ML-DFT (r2SCAN) predicts that Ba2AlAsSe5 in Pnma has a low-frequency dielectric constant of 12.2.
ML-r²SCAN and r²SCAN+rVV10 gives La2Nd5Sc3Cl15 in P-1 a low-frequency dielectric constant of 11.1.
ML-r²SCAN+U and HSE06 predicts that SrMn(TeO4)2 in C2/m has a low-frequency dielectric constant of 10.6.
ML-DFT (r2SCAN) predicts that Ba4Sc6O13 in I-43m has a low-frequency dielectric constant of 14.3.
ML-r²SCAN+U predicts that Ca2Ni3O8 in C2/m has a low-frequency dielectric constant of 11.6.
ML-r²SCANh predicts that Cu2Zr3O8 in P63mc has a low-frequency dielectric constant of 21.8.
ML-DFT (r2SCAN) gives CdZnSb2 in P21/c a low-frequency dielectric constant of 32.1.
ML-r²SCAN+U and HSE06 gives SrFeF6 in P3m1 a low-frequency dielectric constant of 9.4.
ML-r²SCAN+U and HSE06 predicts that BaFe2F8 in C2 has a low-frequency dielectric constant of 9.7.
ML-r²SCAN0 gives TlDyO2 in Pnma a low-frequency dielectric constant of 21.6.
ML-r²SCAN+U and HSE06 predicts that Mg6V4Zn2NiP2O30 in P1 has a low-frequency dielectric constant of 9.3.
ML-DFT (r2SCAN) gives Rb3TiAl3Ge2O12 in P213 a low-frequency dielectric constant of 7.4.
ML-r²SCAN+U and HSE06 gives Mo2(PO4)3 in P-1 a low-frequency dielectric constant of 8.4.
ML-DFT (r2SCAN) gives KSrBO3 in C2/m a low-frequency dielectric constant of 8.7.
ML-r²SCAN and r²SCAN+rVV10 predicts that K2AgNbS4 in P1 has a low-frequency dielectric constant of 7.8.
ML-r²SCAN and HSE06 gives CsLuMo2O8 in P2/c a low-frequency dielectric constant of 10.1.
ML-r²SCANh predicts that Pb4Sn3TiO12 in Pm has a low-frequency dielectric constant of 52.1.
ML-r²SCAN+rVV10 gives SrMgO2 in P3121 a low-frequency dielectric constant of 10.7.
ML-DFT (r2SCAN) gives Nb2FeNiSi2 in R3m a low-frequency dielectric constant of 35.1.
ML-r²SCANh predicts that CsHgGaSe3 in C2/c has a low-frequency dielectric constant of 12.1.
ML-DFT (r2SCAN) predicts that Zn(OF)2·F2O in P31c has a low-frequency dielectric constant of 5.15.
ML-r²SCAN and r²SCAN+rVV10 gives SnAs2F12 in P-1 a low-frequency dielectric constant of 10.0.
ML-DFT (r2SCAN) gives Mg3BeSe4 in P-43m a low-frequency dielectric constant of 7.1.
ML-DFT (r2SCAN) predicts that ordered CaMg0.25Zn0.75F4 in P21 has a low-frequency dielectric constant of 8.9.